Formula, Symmetry, System, Theory, Remark, Result
NbSe2/1L-α-In2Se3 (tetrahedral In down), -, -, ML-r2SCAN+rVV10 with HSE06 band edges, this method failed a lab check, electron barrier 1.34 eV
SrSiO3(10-1) (C2/c)/HfO2(100) (P4_2/nmc) heterointerface, -, -, ML-r2SCAN+rVV10 with HSE06 band edges, -, valence offset (film less substrate) -0.77 eV
"non-crystalline Al2O3-SiO2-Y2O3 (27.1 mol% Al2O3 and 23.3 mol% Y2O3, balance SiO2)", -, -, an ML model of a learned potential, -, density 3.47 g/cm³
MgCoAlO4, Imma, at 300 K, ML-r2SCAN+U, -, isotopically pure lattice thermal conductivity 56 W/(m K)
Rb2Mn2S3, C2/c, -, ML-DFT (r2SCAN), without LO-TO splitting, highest zone-center phonon 332 cm⁻¹
"PbHf0.5Ge0.5O3–LaAl0.5Sc0.5O3 heterointerface, coherently strained to (001)-oriented NdGaO3", -, -, an ML model of a dielectric-dependent hybrid with spin–orbit coupling, this method failed a lab check, hole barrier from the first layer into the second 0.92 eV
K8Cu3H20N, P-3m1, -, ML-r2SCAN+rVV10, -, hole mass 7.1 m_e
RuAl(110)/Zr-terminated CaZrO3(010) interface, -, -, ML-r2SCAN+rVV10, this method failed a lab check, work of separation 1.57 J/m²
Y7ScFeNi4F35, Cm, -, ML-r2SCAN+U+rVV10, -, hole mass 23.8 m_e
BaNa3Ag3O4, P2_1, -, ML-DFT (r2SCAN), -, estimated band gap 1.87 eV
Mo(111)/1L-PdSe2, -, -, ML-r2SCAN+rVV10 with HSE06 band edges, this method failed a lab check, electron barrier 1.29 eV
a-Co46Cr47Mg7, -, -, ML-DFT (r2SCAN), a learned potential made the glass; the modulus is about 15% above a fully relaxed glass's, Young's modulus 122 GPa
Lu17Al6TaO36, P1, -, ML-DFT (r2SCAN), -, hole mass 10.7 m_e
3C-elemental silver, -, isolated Sb solute atom, ML-DFT (r2SCAN), -, heat of solution from its element 0.23 eV
PH4CdI3, Pnma, -, ML-r2SCAN+rVV10, -, estimated band gap 3.16 eV
Ta2Ge2SbSe, Pmma, -, ML-DFT (r2SCAN), -, shear modulus 81 GPa
C10H14CuN2O6Se, P-1, -, ML-r2SCAN+rVV10, -, shear modulus 8.4 GPa
Re(0001) on BaF2(110) (fluorite structure), -, -, ML-r2SCAN+rVV10 with HSE06 band edges, -, electron barrier 3.41 eV
R-3m RbSmS2(0001) on Fm-3m YSe(100), -, -, ML-r2SCAN+rVV10, this method failed a lab check, work of separation 0.17 J/m²
Zr3O(0001) (R-3c)/Pt2Si3(0001) (P6_3/mmc) stack, -, -, ML-r2SCAN+rVV10, this method failed a lab check, work of separation 4.12 J/m²
Zn6Co2Ni3Pd, R-3m, -, ML-DFT (r2SCAN), -, plasma frequency 4.63 eV
Ta with Cr in solid solution (400 K), -, -, ML-DFT (r2SCAN), -, free energy of segregation to grain boundaries -0.63 eV
Ac10Ta6Si15, Pmmn, -, ML-DFT-PBEsol, -, shear modulus 47.4 GPa
Ni3P(110) (I-4)/V5Si3(101) (I4/mcm) stack, -, -, ML-r2SCAN+rVV10, this method failed a lab check, work of separation 3.84 J/m²
Pd2B on a BeTe(001) substrate, -, -, ML-DFT (r2SCAN), -, interface energy 0.75 J/m²
platinum, R-3m, isolated V solute atom, ML-r2SCAN+rVV10, -, heat of solution from its element -2.42 eV
Ca2Ag3Zn2, C2/m, -, ML-DFT (r2SCAN), -, shear modulus 19.6 GPa
InGaP2(100) (P-4m2) [zincblende (110)]/Cu2ZnSiS4(010) (Pmn2_1) stack, -, -, ML-r2SCAN+rVV10, this method failed a lab check, work of separation 0.59 J/m²
Ti8Ga2BSO3, P-1, -, ML-DFT-PBEsol, -, formation energy -1.56 eV per atom
Ba8Ga10O5(BO3)12, P-1, N_O center, ML-DD-RSH-CAM, further charges may be stable, transition level above valence band (0/-1) 4.59 eV
Ti5Mn3Co2N11, P6_3mc, (10-11) surface, ML-DFT (r2SCAN), -, surface energy 1.71 J/m²
P-4m2 HgCdTe2(100) [zincblende (110)] on Fm-3m CrN(100), -, -, ML-r2SCAN+rVV10, this method failed a lab check, work of separation 0.65 J/m²